Estimates, from a fitted model

For each compound: ML-estimated Vickers hardness H_V [GPa]; ML-estimated heat conductivity [W/(cm K)]; ML-estimated formation enthalpy [eV/atom]; ML-estimated highest phonon frequency [cm⁻¹]
NiPdCoRu: 1.72, 0.56, 0.04, 250
Ru2Si [Pnma]: 9.0, 0.139, -0.38, 412
Nb0.8V2.2Si: 12.5, 0.154, -0.47, 368
NiFeB: 10.9, 0.200, -0.28, 586
TiTa2S7: 2.63, 0.0241, -1.2, 441
Zr2Si3O10: 14.7, 0.097, -3.4, 1082
Rh2TbGe2C: 5.5, 0.102, -0.63, 618
Fe2In7MgY6Si4: 4.87, 0.0442, -0.56, 319
In2BaGeSe6: 3.13, 0.0054, -0.9, 285
Ag1.99Cu0.01Zn0.94Fe0.06SiS4: 2.57, 0.0061, -0.64, 509
Co0.91V1.09FeGe: 7.8, 0.065, -0.31, 266
Pb3Nb5: 3.32, 0.072, -0.04, 229
Zr0.9Nb0.1Ru: 6.2, 0.436, -0.64, 248
EuLaS3Au: 1.98, 0.0107, -1.9, 285
DyAsPdO6: 9.0, 0.059, -1.9, 757
Ti0.7Te0.3C: 13.0, 0.192, -0.60, 896
CaSmCuS3: 2.83, 0.0147, -1.9, 300
CuZn2AlSe4 [Pmn21]: 2.35, 0.0291, -0.8, 362
V3Si2: 12.9, 0.099, -0.60, 524
NiCoFeS: 2.78, 0.064, -0.31, 378
SrCeCuS3: 2.57, 0.0122, -1.9, 305
Gd2Ti2S7: 3.16, 0.0093, -1.9, 391
Ni12Lu: 3.17, 0.52, -0.17, 306
VNbTiTaZrC5: 30.2, 0.156, -0.8, 725
Al0.42GdSi1.58: 5.2, 0.130, -0.67, 403
Ag6PWS8: 1.30, 0.00364, -0.30, 548
Ag4ZrGe2: 2.95, 0.101, -0.22, 224
Ba0.7Cu0.3O: 4.72, 0.0197, -2.3, 495
Pt2Mn [P63/mmc]: 3.16, 0.453, -0.42, 216
WLa6O12: 6.8, 0.0216, -3.5, 742
Hf2GeC: 4.89, 0.267, -0.9, 578
Zr2TeB: 7.3, 0.206, -1.0, 535